Estimated by a model fitted to DFT

[ML-r2SCAN+rVV10] Cmcm Ca3VN3(001) on P63/mmc BN(0001): W_sep = 0.39 J/m²
[ML-r2SCAN+rVV10] MAX-phase V₂GaC (0001)/tetragonal Cu₂ZnGeSe₄ (101) (remark: this method failed a lab check: work of separation): W_sep = 3.42 J/m²
[ML-r2SCAN+rVV10] rhombohedral Pd₂₀Te₇ (011̄2)/cubic PbTiO₃ (100) (remark: this method failed a lab check: work of separation): W_sep = 0.92 J/m²
[ML-r2SCAN+rVV10] CsCl-type TiTc (110)/hexagonal Hf₂S (101̄2): W_sep = 3.61 J/m²
[ML-r2SCAN+rVV10] P4/mmm MnAl(201) on Fm-3m Cs2TeBr6(111) (remark: this method failed a lab check: work of separation): W_sep = 0.88 J/m²
[ML-r2SCAN+rVV10] Pm-3m TmAu(100) on Im-3m W(110): W_sep = 3.51 J/m²
[ML-r2SCAN+rVV10] orthorhombic Hf₃AlN (010)/β-Co (111): W_sep = 4.43 J/m²
[ML-r2SCAN+rVV10] P42/ncm AuI(001) on Fdd2 Sr3As4(110): W_sep = 0.35 J/m²
[ML-r2SCAN+rVV10] orthorhombic TiSi (001)/rhombohedral RbLuO₂ (101̄4) (remark: this method failed a lab check: work of separation): W_sep = 1.29 J/m²
[ML-r2SCAN+rVV10] Pbcn FeAl3Si2(001) on P-4m2 CdZnTe2(001) [zincblende (100)] (remark: this method failed a lab check: work of separation): W_sep = 1.41 J/m²
[ML-r2SCAN+rVV10] I4/m Hf5Te4(110) on P4/mmm CuAu(101): W_sep = 1.57 J/m²
[ML-r2SCAN+rVV10] trigonal Ag₂BaS₂ (0001)/orthorhombic MoO₃ (100): W_sep = 0.39 J/m²
[ML-r2SCAN+rVV10] body-centered cubic Na (110)/tetragonal Ta₅Ge₃ (110): W_sep = 1.45 J/m²
[ML-r2SCAN+rVV10] trigonal TiTe₂ (0001)/delafossite PtCoO₂ (011̄2): W_sep = 0.67 J/m²
[ML-r2SCAN+rVV10] body-centered cubic Mo (100)/monoclinic Sr₂Ru₃O₁₀ (101̄): W_sep = 4.67 J/m²
[ML-r2SCAN+rVV10] trigonal Ti₂O (101̄0)/orthorhombic SiSe₂ (010) (remark: this method failed a lab check: work of separation): W_sep = 2.76 J/m²
[ML-r2SCAN+rVV10] orthorhombic IrGe (001)/orthorhombic Ag₂BaSnS₄ (010) (remark: this method failed a lab check: work of separation): W_sep = 1.04 J/m²
[ML-r2SCAN+rVV10] P63/mmc Mg(10-10) on Fm-3m TiC(100): W_sep = 1.73 J/m²
[ML-r2SCAN+rVV10] Fm-3m Co(110) on F-43m CdTe(110) (remark: this method failed a lab check: work of separation): W_sep = 1.48 J/m²
[ML-r2SCAN+rVV10] CuAu (101)–SrF₂ (111) interface (remark: this method failed a lab check: a work of adhesion's change between two substrates): W_sep = 0.46 J/m²
[ML-r2SCAN+rVV10] Cmcm LaRh(010) on Pnnm PtGe2(010): W_sep = 2.29 J/m²
[ML-r2SCAN+rVV10] anti-ThCr2Si2-type Gd₂BiO₂ (103)/rhombohedral KYS₂ (101̄4) (remark: this method failed a lab check: work of separation): W_sep = 1.03 J/m²
[ML-r2SCAN+rVV10] face-centered cubic Pb (100)/A15 W (100): W_sep = 2.63 J/m²
[ML-r2SCAN+rVV10] P63/mcm Zr5Al3C(0001) on P63mc PbI2(0001) (remark: this method failed a lab check: work of separation): W_sep = 1.41 J/m²
[ML-r2SCAN+rVV10] cubic HfO₂ (111)/marcasite-type OsSb₂ (110): W_sep = 0.5 J/m²
[ML-r2SCAN+rVV10] P-3m1 Ta2C(0001) on Fd-3m ZrW2(110): W_sep = 4.95 J/m²
[ML-r2SCAN+rVV10] I4/mcm CoSn2(101) on I-42d AgAlTe2(101) (remark: this method failed a lab check: work of separation): W_sep = 0.62 J/m²
[ML-r2SCAN+rVV10] R-3 MgPdF6(01-12) on R3m InSe(0001): W_sep = 0.35 J/m²
[ML-r2SCAN+rVV10] cubic TiIr₃ (100)/tetragonal Zr₃Te (100): W_sep = 4.84 J/m²
[ML-r2SCAN+rVV10] cubic LaN (100)/cubic AlAs (100): W_sep = 1.56 J/m²
[ML-r2SCAN+rVV10] face-centered cubic Pt (110)/hexagonal Li₃As (101̄0) (remark: this method failed a lab check: work of separation): W_sep = 2.68 J/m²
[ML-r2SCAN+rVV10] hexagonal PbI₂ (0001) [4H polytype]/tetragonal LaCuOSe (100): W_sep = 0.29 J/m²